# Neural-network predictions for known or invented materials (not calculations)

[ML-r2SCAN+rVV10] 1L ZrS2 on an IrO2(110) electrode: unrelaxed work of adhesion = 0.37 J/m²
[ML-r2SCAN] (010)-oriented orthorhombic Ni2Ga4Zn2VLa3 surface in Cmcm: E_surf = 1.12 J/m²